## Rb$_2$Co(TeO$_4$)$_2$·6H$_2$O (#14)
ML-r2SCAN+U results
effective mass of electrons: 0.59 m_0

## potassium cadmium neptunium chloride (KCdNpCl$_6$) (#163)
ML-r2SCAN+U+rVV10 results
effective mass of electrons: 9.7 m_0

## Mn$_2$O(PO$_4$) (#62)
ML-r2SCAN+U results
effective mass of electrons: 3.4 m_0

## lithium mercury hafnium fluoride (Li$_2$HgHfF$_8$) (#82)
ML-DFT-r2SCAN results
effective mass of electrons: 0.87 m_0

## barium uranium iron oxide (Ba$_2$U$_2$Fe$_4$O$_{11}$) (#65)
ML-r2SCAN+U results
effective mass of electrons: 5.7 m_0

## Si$_4$P$_2$S$_6$ (#14)
ML-r2SCAN+rVV10 results
effective mass of electrons: 0.99 m_0

## Rb$_{13}$SnAuSe$_3$S$_{12}$ (#12)
ML-r2SCAN+rVV10 results
effective mass of electrons: 1.84 m_0

## BaAs$_2$S$_6$ (#64)
ML-DFT-r2SCAN results
effective mass of electrons: 1.16 m_0

## Li$_2$TbSmP$_8$O$_{24}$ (#15)
ML-DFT-r2SCAN results
effective mass of electrons: 0.57 m_0

## europium tantalum molybdenum oxide (Eu$_3$Ta$_2$MoO$_9$) (#164)
ML-r2SCAN+U results
effective mass of electrons: 0.92 m_0

## Na$_2$GdIO$_6$ (#14)
ML-DFT-r2SCAN results
effective mass of electrons: 0.74 m_0

## uranium molybdenum oxide (UMo$_2$O$_8$) (#50)
ML-r2SCAN+U results
effective mass of electrons: 3.7 m_0

## lithium cadmium gallium sulfide (LiCd$_2$GaS$_4$) (#121)
ML-DFT-r2SCAN results
effective mass of electrons: 0.242 m_0

## Ba$_5$(AlO$_3$)$_3$F (#62)
ML-DFT-r2SCAN results
effective mass of electrons: 0.55 m_0

## intermetallic K$_2$LiGaBi$_2$ (#72)
ML-r2SCAN+rVV10 results
effective mass of electrons: 0.69 m_0

## SrTiGe$_2$O$_7$ (#5)
ML-DFT-r2SCAN results
effective mass of electrons: 10.3 m_0